{"formula": "Mg2AgZn6", "sg": "C2/m", "case": "(001) surface", "xc": "ML-r2SCAN", "work function φ [eV]": 4.16}
{"formula": "HfTaN3", "sg": "Pnma", "case": "(010) surface", "xc": "ML-r2SCAN", "work function φ [eV]": 5.10}